Machine-learning estimates, not calculations

Compound	Symmetry	Case	Functional	Result
MgO	Fm-3m	As on O's site next to interstitial Cu	estimated HSE06 hybrid DFT	pair binding energy (positive = bound) for (As(O)–Cuᵢ)⁵⁺ from As(O)³⁺ + Cuᵢ²⁺ -1.3 eV
low quartz (SiO₂)	-	Li(Si)-V(O) associate	ML-HSE06 hybrid DFT	pair binding energy (positive = bound) for E_F at midgap 4.23 eV
diamond cubic Si	Fd-3m	Sb on Si's site next to interstitial Co	ML-predicted HSE06 hybrid DFT	pair binding energy (positive = bound) for (Sb(Si)–Coᵢ)¹⁺ from Sb(Si)¹⁺ + Coᵢ⁰ -0.11 eV
wurtzite AlN	#186	Y(Al)-Naᵢ associate	ML-estimated HSE06 hybrid DFT	pair binding energy (positive = bound) for neutral defects 0.35 eV
HfZrO4	Pc	Na on Zr's site next to Zn on Zr's site, an ordered alloy	ML-HSE06 hybrid DFT	pair binding energy (positive = bound) for (Na(Zr)–Zn(Zr))²⁻ from Na(Zr)¹⁻ + Zn(Zr)¹⁻ 0.93 eV
Ge-I	-	Hᵢ-Liᵢ associate	ML-estimated HSE06 hybrid DFT	pair binding energy (positive = bound) for (Hᵢ–Liᵢ)⁰ from Hᵢ¹⁻ + Liᵢ¹⁺ 0.92 eV
beta-Ga2O3	C2/m	Y on Ga's site next to interstitial Ga	ML-HSE06 hybrid DFT	pair binding energy (positive = bound) for (Y(Ga)–Gaᵢ)¹⁺ from Y(Ga)⁰ + Gaᵢ¹⁺ 0.23 eV
monoclinic HfO₂	-	Liᵢ-Liᵢ associate	surrogate HSE06 hybrid DFT	pair binding energy (positive = bound) for (Liᵢ–Liᵢ)²⁺ from Liᵢ¹⁺ + Liᵢ¹⁺ -0.1 eV
monoclinic ZrO₂	#14	W(Zr)-Fᵢ associate	ML-HSE06 hybrid DFT	pair binding energy (positive = bound) for E_F at midgap 0.63 eV
cubic BAs	-	Be(B)-Nᵢ associate	surrogate HSE06 hybrid DFT	pair binding energy (positive = bound) for (Be(B)–Nᵢ)²⁻ from Be(B)¹⁻ + Nᵢ¹⁻ -0.35 eV
4H-SiC	-	Cr(Si)-Sc(Si) associate	surrogate HSE06 hybrid DFT	pair binding energy (positive = bound) for neutral defects 0.63 eV
CuAu-I ordered In₀.₅Ga₀.₅As	-	Be(In)-Ti(Ga) associate, alloy with ordered site occupancy	ML-predicted HSE06 hybrid DFT	pair binding energy (positive = bound) for (Be(In)–Ti(Ga))⁰ from Be(In)¹⁻ + Ti(Ga)¹⁺ 0.26 eV
bixbyite In2O3	Ia-3	W on In's site next to W on In's site	estimated HSE06 hybrid DFT	pair binding energy (positive = bound) for (W(In)–W(In))⁵⁺ from W(In)³⁺ + W(In)³⁺ + e⁻ -1.73 eV
cubic ZnSe	-	Ga(Zn)-Nᵢ associate	surrogate HSE06 hybrid DFT	pair binding energy (positive = bound) for neutral defects 2.22 eV
cubic GaAs	-	As(Ga)-Liᵢ associate	ML-estimated HSE06 hybrid DFT	pair binding energy (positive = bound) for neutral defects 0.32 eV
hexagonal La2O3	P-3m1	interstitial O next to interstitial vanadium (V, which isn't a vacancy)	ML-predicted HSE06 hybrid DFT	pair binding energy (positive = bound) for (Oᵢ–vanadiumᵢ)¹⁺ from Oᵢ²⁻ + vanadiumᵢ³⁺ 1.53 eV